Learned estimates of DFT results for materials that may not exist

Formula, Space group, Functional, Bare plasma frequency ω_pl [eV]
SrPt2Zn, R-3m, ML-r2SCAN, 4.4
V3W2Mo3, P-6m2, ML-r2SCAN, 6.2
BaPdAgIn, R3m, ML-r2SCAN, 5.0
AgCu2PO4, P4/nmm, ML-r2SCAN+rVV10, 1.1
Mg2Pd5B2As, P4/mbm, ML-r2SCAN, 4.1
Sc5Ir4Al, P4/mmm, ML-r2SCAN, 3.3
ScWRu2, Fm-3m, ML-r2SCAN, 4.3
Ca2Ni2Ga3, C2/m, ML-r2SCAN, 4.1
Ca2MgTi2Zn26Ag6, P63mc, ML-r2SCAN, 2.9
Sr9La4Sb12Au8, Immm, ML-r2SCAN, 1.3
MgFe2Al10, P3, ML-r2SCAN, 2.1
Dy4Be3Fe7Co2Si12, P-1, ML-r2SCAN, 1.5